Learned estimates of DFT results for possibly hypothetical materials

We ran ML-r2SCAN+rVV10 on P42/mnm MgF2(110) on P63/mmc MnSb(10-10) (remark: this method failed a lab check) and found that its ideal work of separation (W_sep) is 0.36 J/m².
When Bi2Sn2O7(110)/TaVO5(100) is calculated with ML-r2SCAN+rVV10 (remark: this method failed a lab check), the ideal work of separation (W_sep) is 0.68 J/m².
When LiZnN(110)/GaAs(100), coincidence cell 3 is calculated with ML-r2SCAN+rVV10 (remark: this method failed a lab check), the ideal work of separation (W_sep) is 1.50 J/m².
We ran ML-r2SCAN+rVV10 on R-3 Te4O9(0001) on P42/mnm ZnF2(101) (remark: this method failed a lab check) and found that its ideal work of separation (W_sep) is 0.48 J/m².